Q: What does ML-r²SCANh give for orthorhombic AgLi₅O₄ (space group No. 70)?
A: The static relative permittivity is 9.5.

Q: What does ML-DFT-r2SCAN give for monoclinic strontium manganite (space group No. 9)?
A: The static relative permittivity is 30.1.

Q: What does ML-r²SCAN+U and HSE06 give for tetragonal Br₈Cu₃MnO₂₄ (space group No. 121)?
A: The static relative permittivity is 7.3.

Task: estimate the ML-r²SCAN+U and HSE06 result for monoclinic F₅FeSn (space group No. 15).
Answer: static relative permittivity 20.8

Q: What does ML-DFT-r2SCAN give for monoclinic Bi₂LiNa₃Nd₂O₁₂ (space group No. 9)?
A: The static relative permittivity is 13.6.

Q: What does ML-r²SCAN and r²SCAN+rVV10 give for tetragonal AsB₂P (space group No. 115)?
A: The static relative permittivity is 9.1.

Task: estimate the ML-DFT-HSE06 result for triclinic CKN₃ (space group No. 1).
Answer: static relative permittivity 4.58

Task: estimate the ML-r²SCAN and r²SCAN+rVV10 result for rhombohedral Br₉Cs₃Sc₂ (space group No. 167).
Answer: static relative permittivity 7.1

Task: estimate the ML-DFT-r2SCAN result for orthorhombic scandium tantalate (space group No. 63).
Answer: static relative permittivity 16.4

Task: estimate the ML-DFT-r2SCAN result for monoclinic Ba₃Be₆GeO₉S (space group No. 9).
Answer: static relative permittivity 12.3

Task: estimate the ML-DFT-r2SCAN result for SrTm2O4 (space group Fd-3m).
Answer: static relative permittivity 12.8

Q: What does ML-r²SCAN+rVV10 give for orthorhombic AlCd₂NaTe₄ (space group No. 31)?
A: The static relative permittivity is 8.9.

Task: estimate the ML-r²SCAN+U+rVV10 and HSE06 result for monoclinic AgCl₁₆Cs₄Mn₄V (space group No. 12).
Answer: static relative permittivity 7.7

Q: What does ML-DFT-r2SCAN give for monoclinic Be₂Cs₂O₅Rb₄ (space group No. 12)?
A: The static relative permittivity is 9.1.

Task: estimate the ML-r²SCAN+rVV10 result for Ba2ReO5(OH) (space group Cm).
Answer: static relative permittivity 12.6

Q: What does ML-DFT-r2SCAN give for triclinic F₄GeMg (space group No. 2)?
A: The static relative permittivity is 10.1.

Q: What does ML-r²SCAN and r²SCAN+rVV10 give for monoclinic Ba₈Se₈SiTe₂ (space group No. 12)?
A: The static relative permittivity is 12.0.

Task: estimate the ML-r²SCAN and r²SCAN+rVV10 result for orthorhombic Ag₂S₂SnTe (space group No. 44).
Answer: static relative permittivity 12.0

Q: What does ML-DFT-r2SCAN give for triclinic barium pyrophosphate (space group No. 2)?
A: The static relative permittivity is 9.2.

Task: estimate the ML-r²SCAN+U and HSE06 result for MnDy2TeO8 (space group Cmmm).
Answer: static relative permittivity 15.2

Q: What does ML-r²SCAN+U and HSE06 give for rhombohedral B₂GeNiO₆ (space group No. 148)?
A: The static relative permittivity is 8.2.

Q: What does ML-r²SCAN and r²SCAN+rVV10 give for orthorhombic AgCsSe₃Th (space group No. 63)?
A: The static relative permittivity is 11.7.

Task: estimate the ML-DFT-r2SCAN result for monoclinic N₇Nb₃O₃Zr₃ (space group No. 8).
Answer: static relative permittivity 35.1

Q: What does ML-DFT-r2SCAN give for triclinic C₁₇H₁₁N₃ (space group No. 2)?
A: The static relative permittivity is 4.13.

Q: What does ML-DFT-r2SCAN give for tetragonal CaCu₂O₄ (space group No. 88)?
A: The static relative permittivity is 11.4.

Task: estimate the ML-r²SCAN and r²SCAN+rVV10 result for Mg2Cd2TeSe3 (space group C2).
Answer: static relative permittivity 8.2

Q: What does ML-DFT-r2SCAN give for orthorhombic Ca₂Hg₂MgO₁₂Pd₃Zn (space group No. 74)?
A: The static relative permittivity is 15.4.

Task: estimate the ML-r²SCAN and r²SCAN+rVV10 result for tetragonal As₂CdS₁₉SnTl₂ (space group No. 139).
Answer: static relative permittivity 11.0

Task: estimate the ML-r²SCAN+U and HSE06 result for rhombohedral Ba₁₀Ni₅O₃₀Ta₄ (space group No. 166).
Answer: static relative permittivity 22.4

Task: estimate the ML-DFT-HSE06 result for tetragonal Hf₂O₆Zr (space group No. 137).
Answer: static relative permittivity 66

Task: estimate the ML-DFT-r2SCAN result for triclinic As₂CsH₃O₆ (space group No. 2).
Answer: static relative permittivity 6.7

Q: What does ML-DFT-r2SCAN give for orthorhombic F₂₀Nb₃O₆RbRu₂ (space group No. 44)?
A: The static relative permittivity is 6.9.